Values estimated by a neural network for possibly hypothetical materials

[ML-r2SCAN+rVV10] (1 0 1)-oriented tetragonal DyPS₄ surface in I4₁/acd, from the bulk band edges (remark: 4f levels left out): ionization potential = 6.32 eV
[ML-DFT-HSE06] (1 1 1)-oriented cubic NiPtF₆ surface in Fm3̄m, from the bulk band edges: ionization potential = 10.35 eV
[ML-DFT-HSE06] BeGe2O5 in Cmcm, (023) surface, from the bulk band edges: ionization potential = 8.73 eV
[ML-DFT-HSE06] (0 1 0)-oriented triclinic Ba₃Te₄O₁₁ surface in P1̄, from the bulk band edges: ionization potential = 5.95 eV
[ML-DFT-r2SCAN] (0 0 1)-oriented tetragonal RbPdO surface in I4/mmm, from the bulk band edges: ionization potential = 2.13 eV
[ML-DFT-HSE06] (1 0 0)-oriented tetragonal HfSnO₄ surface in I4₁md, from the bulk band edges: ionization potential = 8.74 eV
[ML-DFT-HSE06] (2 1 1)-oriented chalcopyrite SnAs₂Mn surface, from the bulk band edges: ionization potential = 5.34 eV
[ML-DFT-r2SCAN] (0 0 1)-oriented triclinic BiTe₂RhS₅ surface in P1, from the bulk band edges: ionization potential = 5.21 eV
[ML-DFT-r2SCAN] (1 0 0)-oriented monoclinic Sr₂Al₂SiO₇ surface in P2₁, from the bulk band edges: ionization potential = 4.05 eV
[ML-DFT-HSE06] AlVO4 in Cmcm, (001) surface, from the bulk band edges: ionization potential = 8.15 eV
[ML-DFT-HSE06] Ag2AuF5 in Cmcm, (010) surface, from the bulk band edges: ionization potential = 8.02 eV
[ML-r2SCAN+U] (0 0 1)-oriented monoclinic Ni₃SiO₅ surface in P2₁, from the bulk band edges: ionization potential = 6.27 eV
[ML-DFT-HSE06] (0 1 0)-oriented orthorhombic Si(SCN)F surface in Pnma, from the bulk band edges: ionization potential = 7.62 eV
[ML-DFT-r2SCAN] (011̄5)-oriented rhombohedral HYO₂ surface in R3̄m, from the bulk band edges: ionization potential = 5.90 eV
[ML-r2SCAN+U] SrMnSi2O6 in P3m1, (11-20) surface, from the bulk band edges: ionization potential = 5.72 eV
[ML-DFT-HSE06] (2 0 1̄)-oriented monoclinic yttrium sulfide surface in C2/m, from the bulk band edges: ionization potential = 6.73 eV
[ML-DFT-HSE06] (1 2 1)-oriented tetragonal TlBiTeAs surface in P4₂/m, from the bulk band edges: ionization potential = 4.74 eV
[ML-DFT-r2SCAN] (202̄1)-oriented trigonal barium calcium tantalate surface in P3̄m1, from the bulk band edges: ionization potential = 5.14 eV
[ML-DFT-r2SCAN] (101̄0)-oriented hexagonal Ca₉La₃Th₂N₁₃ surface in P6₃/mmc, from the bulk band edges: ionization potential = 2.66 eV
[ML-DFT-r2SCAN] (1 1 1)-oriented cubic FeY₂S₄ surface in Fd3̄m, from the bulk band edges: ionization potential = 4.28 eV
[ML-DFT-HSE06] (1 1 0)-oriented orthorhombic TcPo₃F₁₄ surface in Pnna, from the bulk band edges: ionization potential = 8.32 eV
[ML-DFT-r2SCAN] BaRu6O13 in P-1, (111) surface, from the bulk band edges: ionization potential = 5.06 eV
[ML-DFT-HSE06] (1 1 1̄)-oriented triclinic LaCuSnTeSe₂ surface in P1̄, from the bulk band edges: ionization potential = 5.11 eV
[ML-DFT-HSE06] (1 1 0)-oriented monoclinic silver titanyl phosphate surface in C2/c, from the bulk band edges: ionization potential = 7.76 eV